NiTh(BO3)2 (R-3), (01-12)-oriented surface by ML-r2SCAN+U -> VBM depth below vacuum 7.06 eV
CdMnS2 (P3m1), (0001) surface by ML-r2SCAN+rVV10 -> VBM depth below vacuum 5.61 eV